Estimated by a model fitted to DFT

zircon-type hafnium(IV) silicate (No. 141), diffusion of the Se_O-V_O complex, 2+ charge state by ML-predicted hybrid DFT (HSE06) → migration barrier 3.13 eV
indium monophosphide, Be_In-Y_In pair by ML-hybrid DFT (HSE06) → binding energy (positive if they attract) (Be_In(-1) + Y_In(0) → Be_In–Y_In(-1)) 0.1 eV
diamond cubic Si (Fd-3m), Ag on Si's site next to interstitial Cl by ML-estimated hybrid DFT (HSE06) → binding energy (positive if they attract) (between neutral defects) 1.56 eV
gallium monophosphide, Cd_Ga-K_Ga pair by ML-estimated hybrid DFT (HSE06) → binding energy (positive if they attract) (Cd_Ga(-1) + K_Ga(0) → Cd_Ga–K_Ga(-1)) 0.23 eV
alpha-quartz silicon(IV) oxide, Sn_Si-V_Si pair by surrogate hybrid DFT (HSE06) (remark: shallow levels aren't counted) → transition level below conduction band (-1/-2) 2.83 eV
cuprite (red copper oxide), Zn_Cu-V_Cu pair by ML-hybrid DFT (HSE06) → binding energy (positive if they attract) (between neutral defects) 2.36 eV
BN (F-43m), Ag on B's site next to S on N's site by ML-predicted hybrid DFT (HSE06) (remark: shallow levels aren't counted) → transition level below conduction band (+1/0) 4.77 eV
cubic BAs (F-43m), Be on B's site next to Mo on B's site by ML-estimated hybrid DFT (HSE06) → binding energy (positive if they attract) (Be_B(-1) + Mo_B(+2) → Be_B–Mo_B(+1)) 0.94 eV
elemental rhodium, diffusion of the Pt_Rh-V_Rh complex by ML-DFT (r2SCAN) → migration barrier 1.91 eV
baddeleyite (zirconium(IV) oxide), Ca_Zr-W_Zr pair by surrogate hybrid DFT (HSE06) (remark: shallow levels aren't counted) → transition level below conduction band (+2/0) 4.33 eV
wurtzite AlN (P63mc), As on N's site next to Br on N's site by estimated hybrid DFT (HSE06) (remark: shallow levels aren't counted) → transition level above valence band (+2/0) 4.26 eV
2H-WSe2 (P63/mmc), S on Se's site next to interstitial vanadium (V, which isn't a vacancy) by estimated hybrid DFT (HSE06) → binding energy (positive if they attract) (between neutral defects) 0.1 eV
hafnium zirconate (No. 7), Lu_Hf-Sr_Hf pair, atomically ordered alloy by ML-hybrid DFT (HSE06) → binding energy (positive if they attract) (Lu_Hf(-1) + Sr_Hf(+1) → Lu_Hf–Sr_Hf(0)) 0.38 eV
theta-aluminum(III) oxide, Cd_Al-Mn_i pair by surrogate hybrid DFT (HSE06) (remark: shallow levels aren't counted) → transition level above valence band (0/-1) 4.89 eV
quartz-type germanium(IV) oxide, Al_Ge-Mo_Ge pair by ML-estimated hybrid DFT (HSE06) → binding energy (positive if they attract) (Al_Ge(0) + Mo_Ge(+2) → Al_Ge–Mo_Ge(+2)) 0.38 eV
magnesium monoxide, V_O-V_O pair by ML-hybrid DFT (HSE06) → binding energy (positive if they attract) (Fermi level at mid-gap) -0.28 eV
germanium, diffusion of the Cl_Ge-V_Ge complex, 1+ charge state by ML-estimated hybrid DFT (HSE06) → migration barrier 1.84 eV
cubic yttrium sesquioxide, Mo_Y-Na_i pair by ML-predicted hybrid DFT (HSE06) → binding energy (positive if they attract) (Fermi level at the conduction band's bottom) 0.92 eV
β-Ga2O3 (C2/m), La on Ga's site next to Re on Ga's site by ML-estimated hybrid DFT (HSE06) (remark: shallow levels aren't counted) → transition level above valence band (+1/0) 3.55 eV
C-type scandium sesquioxide, Br_O-Cl_i pair by ML-hybrid DFT (HSE06) (remark: shallow levels aren't counted) → transition level above valence band (+4/+3) 0.19 eV
monoclinic hafnium(IV) oxide (No. 14), Re_Hf-Sn_Hf pair by surrogate hybrid DFT (HSE06) → binding energy (positive if they attract) (between neutral defects) 0.01 eV
4H-carborundum, As_C-S_C pair by ML-estimated hybrid DFT (HSE06) → binding energy (positive if they attract) (between neutral defects) -0.01 eV
Si2N2O (Cmc21), Hf on Si's site next to Se on O's site by ML-hybrid DFT (HSE06) → binding energy (positive if they attract) (Hf_Si(0) + Se_O(+2) + 2 h⁺ → Hf_Si–Se_O(+4)) 1.46 eV
2H-MoS2 (P63/mmc), Si on S's site next to Sn on Mo's site by ML-estimated hybrid DFT (HSE06) → binding energy (positive if they attract) (between neutral defects) 0.78 eV